Calculated results with some random noise added

When a vacancy of As next to a vacancy of Ga in CuAu-I ordered InGaAs2 (space group P-4m2) (an ordered alloy) is calculated with approximate HSE06 hybrid DFT, the (0/2-) charge transition level above the VBM is 0.4 eV.
We ran approximate HSE06 hybrid DFT on a vacant Te site (VTe) in zinc telluride (remark: v_Te can rearrange into a lower defect) and found that its (2+/0) charge transition level above the VBM is 0.96 eV.
We ran approximate HSE06 hybrid DFT on a substitutional Si impurity at the Al site paired with an O interstitial (Si(Al)–O(i)) in α-aluminium oxide (space group #167) and found that its (-/3-) charge transition level above the VBM is 7.36 eV.
When a C-on-Si antisite defect paired with a C-on-Si antisite defect (CSi–CSi) in 4H-carborundum (space group #186) is calculated with approximate HSE06 hybrid DFT, the (+/0) charge transition level above the VBM is 0.17 eV.
When a substitutional La impurity at the Ca site (LaCa) in fluorite calcium difluoride is calculated with approximate HSE06 hybrid DFT (remark: the host may rearrange around La_Ca(-1)), the (0/-) charge transition level above the VBM is 8.86 eV.
When Ga on Zr's site next to a vacancy of O in monoclinic ZrO2 (space group P21/c) is calculated with approximate HSE06 hybrid DFT, the (2+/+) charge transition level above the VBM is 1.12 eV.
We ran approximate HSE06 hybrid DFT on a substitutional O impurity at the N site paired with a vacant N site (ON–VN) in aluminium nitride and found that its (-/2-) charge transition level above the VBM is 5.01 eV.
We ran approximate HSE06 hybrid DFT on a substitutional Si impurity at the Ga site paired with a vacant Zn site (SiGa–VZn) in indium gallium zinc oxide (space group #10) (ordered alloy) (remark: the host may rearrange around Si_Ga–v_Zn(+2); a lower state of Si_Ga–v_Zn(+2) may be missing) and found that its (2+/-) charge transition level above the VBM is 1.18 eV.
When an As-on-B antisite defect paired with a substitutional C impurity at the As site (AsB–CAs) in c-boron monoarsenide is calculated with approximate HSE06 hybrid DFT (remark: As_B–C_As(+1) can rearrange into a lower defect; As_B–C_As(0) can rearrange into a lower defect; As_B–C_As can rearrange into a lower defect), the (+/0) charge transition level above the VBM is 1.26 eV.
When Be on Ga's site next to Fe on Ga's site in beta-Ga2O3 (space group C2/m) is calculated with approximate HSE06 hybrid DFT, the (0/-) charge transition level above the VBM is 1.39 eV.
When Si on Hf's site next to Sr on Hf's site in HfO2 (space group Pca21) is calculated with approximate HSE06 hybrid DFT (remark: some electrons of Si_Hf–Sr_Hf(-4) may be the host's own), the (2-/4-) charge transition level above the VBM is 5.16 eV.
We ran approximate HSE06 hybrid DFT on a substitutional Ti impurity at the Mg site paired with a vacant Mg site (TiMg–VMg) in magnesium monoxide and found that its (-/2-) charge transition level above the VBM is 6.21 eV.
When a substitutional W impurity at the Mo site paired with an interstitial H atom (W(Mo)–H(i)) in 2H-molybdenum(IV) sulfide (space group #194) is calculated with approximate HSE06 hybrid DFT, the (0/-) charge transition level above the VBM is 1.38 eV.
We ran approximate HSE06 hybrid DFT on S on O's site next to interstitial K in alpha-quartz SiO2 (space group P3221) (remark: S_O–K_i(+2) is lower with its parts further apart; S_O–K_i(+1) is lower with its parts further apart) and found that its (2+/+) charge transition level above the VBM is 0.66 eV.
We ran approximate HSE06 hybrid DFT on Mg on Ga's site next to a vacancy of Ga in wurtzite GaN (space group P63mc) (remark: Mg_Ga–v_Ga can rearrange into a lower defect) and found that its (2-/3-) charge transition level above the VBM is 2.24 eV.